| Compound | Space group | System | Functional | Remark | Result |
|---|---|---|---|---|---|
| monolayer PbI2 on a TaN(100) electrode | - | - | ML-r²SCAN+rVV10 | - | unrelaxed work of separation 1.66 J/m² |
| Li0.57La0.36Hf0.07Ox glass | - | - | ML-r²SCAN+rVV10 | a learned potential made the glass | formation energy -3.02 eV/atom |
| AgCr2F7 | Pnma | - | ML-r²SCAN, quasi-harmonic to first order | - | mean linear thermal expansion at 300 K by r2SCAN 14.8 10⁻⁶/K |
| MnPd(101) covered by Ba3As2O8(0001) | - | - | ML-r²SCAN+rVV10 | this method failed a lab check | work of separation 0.65 J/m² |
| cubic GaN(110) covered by RbHoSe2(10-14) | - | - | ML-r²SCAN+rVV10 | this method failed a lab check | work of separation 0.87 J/m² |
| Ni3TiO5 (nickel titanium oxide) | P-3, #147 | - | ML-r²SCAN+U | - | shear modulus 87 GPa |
| SbSe2Te | P1, #1 | native tellurium interstitial | ML-HSE06 hybrid DFT | further charges may be stable | transition level above valence band (+1/0) 0.56 eV |
| La0.5Bi0.5ScO3/LaAl0.5Y0.5O3, coherently strained to (001)-oriented NaSbO3 | - | - | an ML model of a dielectric-dependent hybrid+SOC | this method failed a lab check | hole barrier from the first layer into the second 1.03 eV |
| Sr2Rh4AgSb3 (strontium rhodium silver antimonide) | P-4m2, #115 | - | ML-r2SCAN meta-GGA | - | shear modulus 28.7 GPa |
| aluminum monoxycarbide | Pm, #6 | - | ML-r2SCAN meta-GGA | - | formation energy -1.45 eV/atom |
| B10Cs2Ge9MoO40Tl8 | P1, #1 | - | ML-HSE06 hybrid DFT | - | electronic permittivity 3.05 |
| AlIn3O4Sb3Ti9 | Fm-3m, #225 | - | ML-r2SCAN meta-GGA | - | phonon-limited resistivity at 300 K 130 μΩ cm |
| Ta0.48Y0.46Ti0.06Ox glass | - | - | ML-r2SCAN meta-GGA | a learned potential made the glass | predicted gap with tail states 3.70 eV |
| Ti2AlC/H-terminated diamond(100) contact | - | - | ML-r2SCAN meta-GGA | - | interface energy 1.62 J/m² |
| MgCu2/c-BN(110) contact | - | - | ML-r²SCAN with HSE06 band edges | this method failed a lab check | electron barrier 2.32 eV |
| hexagonal MoTe2(0001) contacted by HfRu(111) | - | - | ML-r²SCAN+rVV10 with HSE06 band edges | this method failed a lab check | electron barrier 0.39 eV |
| Hf0.68Nb0.23Al0.09Ox glass | - | - | ML-r²SCAN+rVV10 | a learned potential made the glass | Young's modulus 133 GPa |
| AlMgOx glass (Al:Mg = 83:17) | - | - | an ML model of a learned potential | - | density 2.89 g/cm³ |
| monolayer WSSe (S side down) on an Al(111) electrode | - | - | ML-r²SCAN+rVV10 with HSE06 band edges | this method failed a lab check | electron barrier 0.38 eV |
| KPrMo2O8 | C2/c | - | ML-r²SCAN+rVV10 | - | shear modulus 35.3 GPa |
| Mg4PdBi | C2/c | (221) surface | ML-r2SCAN meta-GGA | - | surface energy 0.63 J/m2 |
| As6Be3Ge2Si6Sn | Cmc21, #36 | - | ML-HSE06 hybrid DFT | - | predicted band gap 0.88 eV |
| Sc3InO (scandium indium oxide) | Pm-3m, #221 | - | ML-r²SCAN+rVV10 | - | predicted band gap 0.00 eV |
| β-Al0.75In0.25GaO3/β-Sc2O3, coherently strained to (−201)-oriented β-Ga2O3 | - | - | an ML model of a dielectric-dependent hybrid+SOC | this method failed a lab check | electron barrier from the first layer into the second 0.84 eV |